Estimated by a model fitted to DFT

| crystal | symmetry | system | method | result |
|---|---|---|---|---|
| baddeleyite-type hafnium(IV) oxide | - | Lu-on-Hf substitution neighboring a Sn-on-Hf substitution | ML-predicted HSE | binding energy (positive if they attract) (Lu_Hf(-1) + Sn_Hf(0) → Lu_Hf–Sn_Hf(-1)) 0.06 eV |
| 3C-carborundum | - | Cl-on-Si substitution neighboring a Sb-on-C substitution | ML-estimated HSE | binding energy (positive if they attract) (Cl_Si(-1) + Sb_C(+1) → Cl_Si–Sb_C(0)) 1.83 eV |
| wurtzite aluminium nitride | P63mc, No. 186 | W-on-Al substitution neighboring a vacant N site | ML-estimated HSE | binding energy (positive if they attract) (between neutral defects) 2.65 eV |
| c-elemental silicon | - | Bi at a substitutional site neighboring Mn in an interstitial position | surrogate HSE | binding energy (positive if they attract) (Bi_Si(+1) + Mn_i(0) → Bi_Si–Mn_i(+1)) 0.17 eV |
| alpha-quartz SiO2 | P3221 | Re on Si's site next to a vacancy of Si | ML-HSE | binding energy (positive if they attract) (Re_Si(+1) + v_Si(-2) → Re_Si–v_Si(-1)) 4.8 eV |
| α-gallium mononitride | - | Ta-on-Ga substitution neighboring F in an interstitial position | surrogate HSE | binding energy (positive if they attract) (between neutral defects) 3.3 eV |
| sapphire (aluminum(III) oxide) | - | C-on-O substitution neighboring a vacant Al site | ML-HSE | binding energy (positive if they attract) (C_O(-1) + v_Al(-3) → C_O–v_Al(-4)) -1.29 eV |
| monoclinic hafnium zirconate | Pc, No. 7 | Sb-on-Zr substitution neighboring a Sc-on-Hf substitution, atomically ordered alloy | surrogate HSE | binding energy (positive if they attract) (Sb_Zr(-1) + Sc_Hf(-1) → Sb_Zr–Sc_Hf(-2)) -0.01 eV |